Crystal & Functional & Remark & Result \\
\hline
β-AlIn$_{0.25}$Ga$_{0.75}$O$_{3}$/β-Al$_{1.25}$In$_{0.25}$Ga$_{0.5}$O$_{3}$ heterojunction on β-In$_{0.25}$Ga$_{1.75}$O$_{3}$(001) & an ML model of a dielectric-dependent hybrid with spin–orbit coupling & this method failed a lab check & conduction band offset of β-Al$_{1.25}$In$_{0.25}$Ga$_{0.5}$O$_{3}$ with respect to β-AlIn$_{0.25}$Ga$_{0.75}$O$_{3}$ 0.11 eV \\
BiAlO3/PbSnO3 on LaInO3(001) & an ML model of a dielectric-dependent hybrid with spin–orbit coupling & this method failed a lab check & conduction band offset of PbSnO$_{3}$ with respect to BiAlO$_{3}$ 0.42 eV \\
KNb0.75Sb0.25O3/PbTiO3 on LaScO3(001) & an ML model of a dielectric-dependent hybrid with spin–orbit coupling & this method failed a lab check & conduction band offset of PbTiO$_{3}$ with respect to KNb$_{0.75}$Sb$_{0.25}$O$_{3}$ 0.36 eV \\
KNbO$_{3}$/SrSn$_{0.5}$Ti$_{0.5}$O$_{3}$ heterojunction on BiScO$_{3}$(001) & an ML model of a dielectric-dependent hybrid with spin–orbit coupling & this method failed a lab check & conduction band offset of SrSn$_{0.5}$Ti$_{0.5}$O$_{3}$ with respect to KNbO$_{3}$ 1.80 eV \\
β-Al$_{0.75}$In$_{0.25}$GaO$_{3}$/β-Al$_{1.5}$In$_{0.5}$O$_{3}$ heterojunction on β-Ga$_{2}$O$_{3}$($\bar{2}$01) & an ML model of a dielectric-dependent hybrid with spin–orbit coupling & this method failed a lab check & conduction band offset of β-Al$_{1.5}$In$_{0.5}$O$_{3}$ with respect to β-Al$_{0.75}$In$_{0.25}$GaO$_{3}$ 0.49 eV \\
SrTiO3/NaTa0.5Sb0.5O3 on SrGeO3(001) & an ML model of a dielectric-dependent hybrid with spin–orbit coupling & this method failed a lab check & conduction band offset of NaTa$_{0.5}$Sb$_{0.5}$O$_{3}$ with respect to SrTiO$_{3}$ 1.08 eV \\
Ba0.5Pb0.5SnO3/BaTiO3 on PbSnO3(001) & an ML model of a dielectric-dependent hybrid with spin–orbit coupling & this method failed a lab check & conduction band offset of BaTiO$_{3}$ with respect to Ba$_{0.5}$Pb$_{0.5}$SnO$_{3}$ 0.28 eV \\
YScO$_{3}$/NaNbO$_{3}$ heterojunction on BiScO$_{3}$(001) & an ML model of a dielectric-dependent hybrid with spin–orbit coupling & this method failed a lab check & conduction band offset of NaNbO$_{3}$ with respect to YScO$_{3}$ -3.19 eV \\
β-AlGaO$_{3}$/β-Al$_{1.5}$In$_{0.5}$O$_{3}$ heterojunction on β-Al$_{1.5}$Ga$_{0.5}$O$_{3}$(010) & an ML model of a dielectric-dependent hybrid with spin–orbit coupling & this method failed a lab check & conduction band offset of β-Al$_{1.5}$In$_{0.5}$O$_{3}$ with respect to β-AlGaO$_{3}$ -0.45 eV \\
K0.5Na0.5NbO3/BaZrO3 on Ba0.5Ca0.5ZrO3(001) & an ML model of a dielectric-dependent hybrid with spin–orbit coupling & this method failed a lab check & conduction band offset of BaZrO$_{3}$ with respect to K$_{0.5}$Na$_{0.5}$NbO$_{3}$ 1.95 eV \\
SrSnO$_{3}$/BaHf$_{0.5}$Sn$_{0.5}$O$_{3}$ heterojunction on La$_{0.5}$Bi$_{0.5}$In$_{0.5}$Y$_{0.5}$O$_{3}$(001) & an ML model of a dielectric-dependent hybrid with spin–orbit coupling & this method failed a lab check & conduction band offset of BaHf$_{0.5}$Sn$_{0.5}$O$_{3}$ with respect to SrSnO$_{3}$ 2.70 eV \\
β-Al$_{0.75}$Ga$_{1.25}$O$_{3}$/β-Al$_{1.5}$In$_{0.5}$O$_{3}$ heterojunction on β-Al$_{1.25}$Ga$_{0.75}$O$_{3}$(010) & an ML model of a dielectric-dependent hybrid with spin–orbit coupling & this method failed a lab check & conduction band offset of β-Al$_{1.5}$In$_{0.5}$O$_{3}$ with respect to β-Al$_{0.75}$Ga$_{1.25}$O$_{3}$ -0.10 eV \\
β-In$_{0.25}$Ga$_{1.75}$O$_{3}$/β-Al$_{1.5}$Ga$_{0.5}$O$_{3}$ heterojunction on β-LuScO$_{3}$(001) & an ML model of a dielectric-dependent hybrid with spin–orbit coupling & this method failed a lab check & conduction band offset of β-Al$_{1.5}$Ga$_{0.5}$O$_{3}$ with respect to β-In$_{0.25}$Ga$_{1.75}$O$_{3}$ 1.47 eV \\
SrSn$_{0.75}$Ti$_{0.25}$O$_{3}$/K$_{0.5}$Na$_{0.5}$TaO$_{3}$ heterojunction on SrTiO$_{3}$(001) & an ML model of a dielectric-dependent hybrid with spin–orbit coupling & this method failed a lab check & conduction band offset of K$_{0.5}$Na$_{0.5}$TaO$_{3}$ with respect to SrSn$_{0.75}$Ti$_{0.25}$O$_{3}$ -1.28 eV \\
KTaO3/K0.5Na0.5TaO3 on SrZr0.75Ge0.25O3(001) & an ML model of a dielectric-dependent hybrid with spin–orbit coupling & this method failed a lab check & conduction band offset of K$_{0.5}$Na$_{0.5}$TaO$_{3}$ with respect to KTaO$_{3}$ 0.12 eV \\
Ba$_{0.5}$Sr$_{0.5}$TiO$_{3}$/PbSn$_{0.75}$Ti$_{0.25}$O$_{3}$ heterojunction on Ba$_{0.5}$Sr$_{0.5}$Hf$_{0.75}$Ti$_{0.25}$O$_{3}$(001) & an ML model of a dielectric-dependent hybrid with spin–orbit coupling & this method failed a lab check & conduction band offset of PbSn$_{0.75}$Ti$_{0.25}$O$_{3}$ with respect to Ba$_{0.5}$Sr$_{0.5}$TiO$_{3}$ 0.52 eV \\